Neural-network predictions for materials that may not exist

formula & functional & remark & Φ$_{Bn}$ [eV] \\
\hline
VSi$_{2}$ contact on 3C-SiC(001) & ML-r2SCAN with HSE06 band edges & this method failed a lab check & 0.4 \\
RhO$_{2}$ contact on β-Ga$_{2}$O$_{3}$($\bar{2}$01) & ML-r2SCAN with HSE06 band edges & this method failed a lab check & 2.0 \\
RhPb contact on Ge(110) & ML-r2SCAN with HSE06 band edges & this method failed a lab check & 0.6 \\
CaAg contact on Si(001), with interfacial Ti & ML-r2SCAN with HSE06 band edges & this method failed a lab check & 0.2 \\
ZrNi$_{3}$ contact on Ge(111) & ML-r2SCAN with HSE06 band edges & this method failed a lab check & 0.5 \\
Sc$_{3}$CoC$_{4}$ contact on InAs(001) & ML-r2SCAN with HSE06 band edges & this method failed a lab check & -0.6 \\
LaSi contact on Ge(110) & ML-r2SCAN with HSE06 band edges & this method failed a lab check & 0.6 \\
NbPtSi contact on Ga$_{2}$AsP(001) & ML-r2SCAN with HSE06 band edges & this method failed a lab check & 1.1 \\
Ag$_{3}$Sb contact on 4H-SiC(0001) & ML-r2SCAN with HSE06 band edges & this method failed a lab check & 1.4 \\
ScZn$_{12}$ contact on H-terminated diamond(001) & ML-r2SCAN with HSE06 band edges & this method failed a lab check & 4.9 \\
ScNiSi contact on SiGe(110) & ML-r2SCAN with HSE06 band edges & this method failed a lab check & 0.5 \\
ErGa$_{2}$ contact on GaAs(001) & ML-r2SCAN with HSE06 band edges & this method failed a lab check; 4f levels left out & 0.4 \\
Hf$_{2}$Cu contact on Ge(111) & ML-r2SCAN with HSE06 band edges & this method failed a lab check & 0.5 \\
Ta$_{2}$Ni contact on Ge(110) & ML-r2SCAN with HSE06 band edges & this method failed a lab check & 0.6 \\
Hf$_{3}$Si$_{2}$ contact on AlN(0001) & ML-r2SCAN with HSE06 band edges & this method failed a lab check & 2.1 \\
HfPd$_{3}$ contact on AlN(000$\bar{1}$) & ML-r2SCAN with HSE06 band edges & this method failed a lab check & 2.5 \\
Co on 6H-SiC(0001) & ML-r2SCAN with HSE06 band edges & this method failed a lab check & 1.4 \\
VRh contact on 3C-SiC(001) & ML-r2SCAN with HSE06 band edges & this method failed a lab check & 0.6 \\
ZrNi contact on ZnTe(110) & ML-r2SCAN with HSE06 band edges & this method failed a lab check & 0.8 \\
ZrGe$_{2}$ contact on β-Ga$_{2}$O$_{3}$(100) & ML-r2SCAN with HSE06 band edges & this method failed a lab check & 0.2 \\
MgPd contact on 4H-SiC(0001) & ML-r2SCAN with HSE06 band edges & this method failed a lab check & 1.5 \\
Zr3Ga2 on Ge(111) & ML-r2SCAN with HSE06 band edges & this method failed a lab check & 0.5 \\
LaZn contact on Ga$_{2}$AsSb(110) & ML-r2SCAN with HSE06 band edges & this method failed a lab check & 0.1 \\
PdSi contact on ZnSe(001) & ML-r2SCAN with HSE06 band edges & this method failed a lab check & 1.1 \\